Rough figures, taken from calculations and perturbed at random

Formula  System  Theory  Association energy for Mg_Hf× + Sc_Hf′ → (Mg_Hf–Sc_Hf)′ (energy released on pairing) [eV]
baddeleyite-type hafnium(IV) oxide  magnesium-scandium pair (Mg_Hf–Sc_Hf)  approximate hybrid DFT (HSE06)  0.63